# Values estimated by a neural network for materials that may not exist (not simulated directly)

ML-r2SCAN+rVV10 predicts that Ba6Y4Sb2PSe6 (P2/m) has a predicted E_gap of 0.0 eV.